Estimates from a network trained on simulations (not calculations):

crystal	space group	method	cohesive energy of the solid [eV atom⁻¹]
Cu3PdSb2	P-4m2	ML-DFT (r2SCAN)	3.54
Rb6SeI4	R-3c	ML-r²SCAN+rVV10	2.75
NbTeF2	P2_1/m	ML-r²SCAN+rVV10	4.94
In3AsS3	R3m	ML-DFT (r2SCAN)	3.30
Pt8Ga	I4/mmm	ML-DFT (r2SCAN)	5.60
ordered P2Te1.5S1.5	Cm	ML-r²SCAN+rVV10	3.02
ordered Ba3Mg0.5Zn0.5Pt8	Amm2	ML-DFT (r2SCAN)	5.16
CsGeSe3	P-1	ML-r²SCAN+rVV10	3.35
Hf3InN5	P2/m	ML-DFT (r2SCAN)	6.50
In4Pd3CoSc2	P4mm	ML-DFT (r2SCAN)	4.01
Ir2CoTi	Fm-3m	ML-DFT (r2SCAN)	6.46
Pt2BiCaSe3	R-3m	ML-DFT (r2SCAN)	4.09
Mn4Ge5Sb6Te	F-43m	ML-DFT (r2SCAN)	3.11
Pd9Ge7Al2	Cmmm	ML-DFT (r2SCAN)	4.42
ZnCd2Ga4Sb4S5	C2/c	ML-DFT (r2SCAN)	3.04
PtLa11Ca	C2/m	ML-DFT (r2SCAN)	4.14
BaRh2Y2	C2/m	ML-DFT (r2SCAN)	4.80
MgSe2S	P-421m	ML-r²SCAN+rVV10	3.21
AlPd4Hf	F-43m	ML-DFT (r2SCAN)	5.07
Ag2YGdO4	P-3m1	ML-DFT (r2SCAN)	5.61
PbO5C2	R-3m	ML-r²SCAN+rVV10	5.47
sodium zinc antimonide	Pnma	ML-DFT (r2SCAN)	2.12
MoCs3O4	Pmmn	ML-DFT (r2SCAN)	4.34
ordered HfGe0.5Si0.5O4	I-4	ML-DFT (r2SCAN)	6.78
Pt2GaMg	P4/mmm	ML-DFT (r2SCAN)	4.76
Zr3Sb	P-3m1	ML-DFT (r2SCAN)	5.40
Na2Se	P21/c	ML-DFT (r2SCAN)	2.80
Sc2C2O7	P2_1/m	ML-r²SCAN+rVV10	6.58
Pr9Mn6Se6S12BrCl2	P-1	ML-DFT (r2SCAN)	4.99
ThGeO	Cmcm	ML-DFT (r2SCAN)	6.61
SrBa2Sb2	P4/mbm	ML-r²SCAN+rVV10	3.63
CdSr3Si6O16	P-1	ML-DFT (r2SCAN)	6.11